# Estimates from a network trained on simulations

Task: estimate the ML model of the study of a defect (r2SCAN+rVV10, against HSE06's band edges) result for a hydrogen interstitial defect in trigonal ZrS$_2$ (space group P$\bar{3}$m1) (remark: further charges may be stable).
Answer: ΔH$_f$ of the defect at E$_F$ = E$_{VBM}$ + E$_g$/2 in its most favorable growth limit 0.77 eV

Task: estimate the ML model of the study of a defect (r2SCAN+rVV10, against HSE06's band edges) result for a zinc interstitial defect in monoclinic In$_2$Ca$_3$P$_4$ (space group C2/c) (remark: further charges may be stable).
Answer: ΔH$_f$ of the defect at E$_F$ = E$_{VBM}$ + E$_g$/2 in its most favorable growth limit 2.08 eV